Please note that all values here are machine-learned estimates of the indicated method's results, not actual calculations or measurements. Some random noise has been added.

Turning to the Zr-Zr pair (Zr$_\text{i}$–Zr$_\text{Al}$) in rhombohedral lanthanum aluminum oxide (R-3c, rhombohedral), the estimated hybrid DFT (HSE06) binding energy for neutral pair from neutral constituents (energy cost of separating the pair) amounts to 0.5 eV.
[estimated hybrid DFT (HSE06)] The complex binding energy (neutral pair from neutral constituents, isolated defects minus complex) for the Ru_Si-Bi_C complex in 3C-carborundum is 3.2 eV.
Checked the estimated hybrid DFT (HSE06) binding energy of the complex (neutral pair from neutral constituents, isolated defects minus complex) for the Ru_Ge–Ta_Ge complex in α-quartz GeO2 and got 3.6 eV.
What does estimated hybrid DFT (HSE06) give for the binding energy (positive if they attract) (between neutral defects) of the Sb_N-Te_N associate in β-trisilicon tetranitride (P6₃/m)? about 0.55 eV.
Turning to the Cu_In–Ge_Ga complex in CuAu-I ordered GaInAs2 (P-4m2, long-range-ordered alloy), the estimated hybrid DFT (HSE06) pairing energy for neutral defects (positive = bound) amounts to 0.5 eV.
Checked the estimated hybrid DFT (HSE06) binding energy (positive means attraction) for neutral pair from neutral constituents for Be on Si's site next to Te on C's site in 4H-SiC (P63mc) and got 5.4 eV.
For O_{i}-V_{Mg} in magnesium oxide (Fm-3m, #225), we find the estimated hybrid DFT (HSE06) pair binding energy (neutral pair from neutral constituents, positive = bound) to be 1.56 eV.
